# Output of a DFT surrogate for materials that may not exist

## Cu3MoN4(120) surface (space group Pmn21)
ML-r²SCAN results
surface energy: 0.77 J/m2